Values estimated by a neural network for possibly hypothetical materials (not calculations)

Nb₃Au/O-terminated diamond(111) / ML-r2SCAN meta-GGA / interfacial energy per unit area (γ_int): -4.66 J/m^2
Hf₅O₈ (C2/m, monoclinic), (001) surface plane / ML-r2SCAN meta-GGA / work function: 3.33 eV
ZnAsP (Pna2₁, orthorhombic), carriers: holes / ML-HSE06 with spin-orbit coupling where it matters, averaged at 300 K, over all directions / ⟨mh*⟩ (HSE06): 0.49 m₀
amorphous 35.2SiO₂-34.1HfO₂-13.6K₂O-17MgO (mol%) / ML-r2SCAN+rVV10 (remark: a learned potential made the glass) / ΔEf: -3.14 eV atom⁻¹
Rb₁₂Ta₃Cu₃Hg₂S₁₇ (Pnma, orthorhombic), for T = 300 K / ML-r2SCAN+rVV10 / κ_lat without phonon-isotope scattering: 0.36 W/m·K
ordered Cs₁.₅Na₀.₅ThS₃ (C2/m, monoclinic) / ML-HSE06+D3 / predicted Eg: 3.56 eV
YZn₄Ge₂ (C2/m, monoclinic), (201̄) surface plane / ML-r2SCAN meta-GGA / work function: 4.17 eV
Fe3I9Br8Cl4 (P2221) / ML-r2SCAN+rVV10 / hole effective mass mh*: 3.9 m₀